Calculated results with some random noise added

Compound & Space group & Case & Method & Remark & Result \\
\hline
germanium & - & Sb substituting Ge and migrating via a Ge vacancy carrying total charge -2, unpaired electrons: 1 & approximate r2SCAN & At the lowest form or the saddle a carrier is only weakly bound, and spreads over much of the supercell; The program warned of excitonic_instability at the lowest form or on the highest hop, so an electronic state may not be the lowest & migration enthalpy (in all three dimensions) 0.4 eV \\
ZrO2 & P42/nmc & vacancy-mediated F diffusion, tetragonal, on O's site, paired with a vacancy of O, charge +3 & approximate HSE06 & The guest and the vacancy have formal charges of one sign, so they may repel, and be kept together only by the definition & rate-limiting migration barrier (within the (0 0 1) plane) 0.83 eV \\